Machine-learning estimates, not calculations

Within surrogate HSE06, migration of interstitial Re in SiGe (space group F-43m) (ordered zinc-blende, charge +2) is found to have a long-range migration barrier of 1.38 eV. Within ML-predicted r2SCAN, vacancy-mediated Ta diffusion in TiN (space group Fm-3m) (rock-salt, on N's site, paired with a vacancy of N) is found to have an activation energy for migration of 3.82 eV.